Approximate values from a learned model.

When BeO(10-10)/BiInO3(110) is calculated with ML-r2SCAN+rVV10 (remark: this method failed a lab check), the W_sep is 1.14 J/m².
We ran ML-r2SCAN+rVV10 on PbI2(0001)/BeSe(110) (remark: this method failed a lab check) and found that its W_sep is 0.16 J/m².
When MoP2(111)/YScO3(110) is calculated with ML-r2SCAN+rVV10 (remark: this method failed a lab check), the W_sep is 1.47 J/m².
When BaAg5(11-21)/Cu2ZnSiTe4(001) is calculated with ML-r2SCAN+rVV10 (remark: this method failed a lab check), the W_sep is 1.07 J/m².
We ran ML-r2SCAN+rVV10 on PtSi(101)/KDyS2(10-14) (remark: this method failed a lab check) and found that its W_sep is 0.97 J/m².
When K2PtCl4(001)/CdP2(100) is calculated with ML-r2SCAN+rVV10 (remark: this method failed a lab check), the W_sep is 0.29 J/m².
We ran ML-r2SCAN+rVV10 on ZrAl3(001)/Ta4N5(001) (remark: this method failed a lab check) and found that its W_sep is 2.40 J/m².
We ran ML-r2SCAN+rVV10 on P21/c SrNb2O6(011) on Fm-3m Ir(110) (remark: this method failed a lab check) and found that its W_sep is 1.59 J/m².
We ran ML-r2SCAN+rVV10 on MgO(100)/Cu(110), fit 3 (remark: this method failed a lab check) and found that its W_sep is 1.04 J/m².
We ran ML-r2SCAN+rVV10 on Bi4Se3(0001)/In2Ge2O7(010) (remark: this method failed a lab check) and found that its W_sep is 0.57 J/m².
When Ga2Se3(010)/Zn2SnO4(101) [spinel (111)] is calculated with ML-r2SCAN+rVV10 (remark: this method failed a lab check), the W_sep is 1.16 J/m².
When Pm-3m HfIr3(111) on P63/mmc Nb2GaC(0001) is calculated with ML-r2SCAN+rVV10 (remark: this method failed a lab check), the W_sep is 5.85 J/m².
We ran ML-r2SCAN+rVV10 on ScPt(110)/CaO2H2(0001) (remark: this method failed a lab check) and found that its W_sep is 0.79 J/m².
When P63/mmc Ru(10-11) on I41/amd TiO2(112) is calculated with ML-r2SCAN+rVV10 (remark: this method failed a lab check), the W_sep is 1.66 J/m².
When Re(10-10)/Al(100) is calculated with ML-r2SCAN+rVV10 (remark: this method failed a lab check), the W_sep is 4.37 J/m².
When SrGd2O4(001)/Na2HgO2(110) is calculated with ML-r2SCAN+rVV10 (remark: this method failed a lab check), the W_sep is 0.82 J/m².
We ran ML-r2SCAN+rVV10 on tetragonal MoO2(100)/Bi2Se3(0001) (remark: this method failed a lab check) and found that its W_sep is 0.15 J/m².
When CaIn2P2(0001)/PbI2(0001) [4H polytype] is calculated with ML-r2SCAN+rVV10 (remark: this method failed a lab check), the W_sep is 0.45 J/m².
When NbTe4(100)/MgO(100) is calculated with ML-r2SCAN+rVV10 (remark: this method failed a lab check), the W_sep is 0.32 J/m².
When Fd-3m MgRh2O4(100) on C2/m AlNbO4(001), fit 2 is calculated with ML-r2SCAN+rVV10 (remark: this method failed a lab check), the W_sep is 1.66 J/m².
We ran ML-r2SCAN+rVV10 on Cu2ZnGeSe4(001)/SrHfO3(010) (remark: this method failed a lab check) and found that its W_sep is 0.95 J/m².
When BiCuS2(001)/Ge2S3(001) [Pnma] is calculated with ML-r2SCAN+rVV10 (remark: this method failed a lab check), the W_sep is 0.32 J/m².
When Cu2CdSnTe4(101)/ZnTiO3(0001) is calculated with ML-r2SCAN+rVV10 (remark: this method failed a lab check), the W_sep is 0.57 J/m².
We ran ML-r2SCAN+rVV10 on Pm-3m SrTiO3(100) on P6322 BaAl2O4(0001) (remark: this method failed a lab check) and found that its W_sep is 2.46 J/m².